# Properties predicted by machine learning for known or invented materials (not first-principles results)

Rb2Sc2ZrO6 in P212121; ML-r2SCAN+rVV10; me* 1.88 m_e
Ta2Si/N-terminated diamond (100) Schottky contact; ML-r2SCAN with HSE06 band edges (remark: this method failed a lab check); φBn 3.36 eV
CoLi2N6NiSc2Y2 in P-1, #2; ML-DFT-r2SCAN; formation energy -1.25 eV/atom
Cs2W4O13 in P-3, (11-20) surface; ML-DFT-r2SCAN; ionization energy 7.12 eV
ScNiSb (110)/SrMg2Sb2 (0001) interface; ML-r2SCAN+rVV10 (remark: this method failed a lab check); work of separation per unit area 1.37 J/m2
amorphous Y9Te35Se56; an ML model of a learned potential; specific mass 4.90 g/cm3
amorphous Hf0.35Zr0.33Ba0.21Si0.11O0.858N0.621; ML-DFT-r2SCAN (remark: a learned potential made the glass); static dielectric constant 19.4
Sr-terminated SrHfO3 (010)/Ce (111) interface; ML-r2SCAN+rVV10 (remark: this method failed a lab check); interface separation energy 1.23 J/m2
RhCu2Ga2 in I4/mmm; ML-DFT-r2SCAN; shear modulus G 52 GPa
La2WSiO8 in P21/c; ML-DFT-r2SCAN; me* 6.7 m_e
amorphous Al0.64Si0.36O1.14N0.36; ML-DFT-r2SCAN (remark: a learned potential made the glass); formation energy per atom -2.54 eV/atom
Al2Mo4O11 in Pc, #7, at T = 300 K; ML-DFT-r2SCAN; isotope-pure lattice thermal conductivity (LTC) 15.5 W m⁻¹ K⁻¹
Bi2Hg3P4 in Cm, #8, (010) surface plane; ML-r2SCAN+rVV10; surface energy σ 0.56 J/m2
GdK5Mo4O16 in C2/c, #15, substitutional N on the O site (N_{O}); ML-r2SCAN with HSE06 band edges (remark: further charges may be stable); ε(-/0) − Ev 2.41 eV
amorphous 86.4SiO2·13.6Na2O; ML-DFT-r2SCAN (remark: a learned potential made the glass); static dielectric constant 4.99
GaP3Y2 in I4/mmm, #139; ML-r2SCAN+rVV10; shear modulus G 53 GPa
Fm-3m KCl(100) on P63mc AlN(10-10); ML-r2SCAN+rVV10 with HSE06 band edges; VBO (film relative to the substrate) -2.23 eV
InAs0.9375Sb0.0625/In0.125Al0.125Ga0.75Sb grown on GaSb(001); ML-HSE06 + spin-orbit coupling (remark: this method failed a lab check); VBO (first layer relative to the second layer) -0.51 eV
AlBe2NO2 in P3m1, #156; ML-DFT-r2SCAN; αV/3 at 300 K 4.9 ppm/K
PtCu in Pm-3m, (211) surface; an ML model of the study of adsorption in HSE06+D4 (starting from r2SCAN's structures); adsorption energy of oxygen from HSE06 with the D4 dispersion correction 1.10 eV
Al-terminated Ti3AlC2 (0001)/Ir (001) interface; ML-r2SCAN+rVV10 (remark: this method failed a lab check); interface separation energy 5.40 J/m2
Br2DyLaO2 in Pc, #7; ML-DFT-r2SCAN; me* 2.9 m_e
B9Rb4S9 in P-1, #2, S-on-B antisite defect (S_{B}), at the defect's most favorable μ limit; ML-r2SCAN+rVV10 with HSE06 band edges (remark: further charges may be stable); formation energy with the Fermi level at midgap 2.20 eV
a-SiO2/(Lu,Mg)Ox/a-HfO2 (Lu:Mg = 75:25 in the interlayer); ML-DFT-r2SCAN (remark: a learned potential made the glass; this method failed a lab check; the HfO2 is largely crystalline); gate threshold voltage shift -0.264 V